Estimated by a model fitted to DFT

## ferroelectric orthorhombic HfO2, tellurium–vacancy complex (Te_O–V_O)
surrogate HSE06 hybrid DFT results
remark: shallow levels aren't counted
transition level above valence band (+8/+6): 0.4 eV

## m-ZrO2, phosphorus–copper complex (P_O–Cu_i)
ML-HSE06 hybrid DFT results
binding energy (positive if they attract) (Fermi level at mid-gap): 1.03 eV

## HfZrO4 in Pc, selenium–yttrium complex (Se_O–Y_Zr), ordered alloy
ML-HSE06 hybrid DFT results
binding energy (positive if they attract) (Se_O(+6) + Y_Zr(-1) → Se_O–Y_Zr(+5)): 1.22 eV

## diamond cubic Si in Fd-3m, palladium–chlorine complex (Pd_Si–Cl_i)
ML-predicted HSE06 hybrid DFT results
binding energy (positive if they attract) (Pd_Si(0) + Cl_i(+1) → Pd_Si–Cl_i(+1)): 0.98 eV

## wurtzite GaN, carbon–manganese complex (C_Ga–Mn_i)
estimated HSE06 hybrid DFT results
binding energy (positive if they attract) (C_Ga(+1) + Mn_i(+3) → C_Ga–Mn_i(+4)): 0.5 eV

## wurtzite AlN in P6_3mc, arsenic–chlorine complex (As_N–Cl_i)
ML-HSE06 hybrid DFT results
binding energy (positive if they attract) (As_N(0) + Cl_i(+1) → As_N–Cl_i(+1)): 0.53 eV